At the ML-r2SCAN+rVV10 level, the (021) facet of Cs₂NpPu₂S₆ in C2/m shows an IP of 3.55 eV.

According to ML-r²SCAN, Zr₂NbGe₆ in C222 has a bulk modulus of 131 GPa.

According to ML-GGA-PBEsol, Cs₃Gd₂Cr₂O₈(AsO₄) in C2/c has a shear modulus of 20.0 GPa.

At the ML-r²SCAN level, the (101) facet of TaV₂Ir in P4₂/mmc shows a ΔE_O* (r2SCAN) of -2.79 eV.

According to ML-r²SCAN, CsNp(SO₄)₂ in P2₁/c (remark: without LO-TO splitting) has a highest-frequency Γ mode without LO–TO splitting of 1256 1/cm.

According to ML-r²SCAN, La₂Pd₄AgGe₃ in P4̄m2 has a heat of formation of -0.77 eV per atom.

According to ML-r²SCAN, amorphous (SrO)₀.₄₈(SiO₂)₀.₃₇(MgO)₀.₁₅ (remark: a learned potential made the glass) has an energy of formation (E_form) of -3.14 eV per atom.

At the ML-r2SCAN+rVV10, without spin-orbit coupling, over all directions level, ZrTaN₃ in Pna2₁ shows a conduction-band effective mass of 0.92 m_e.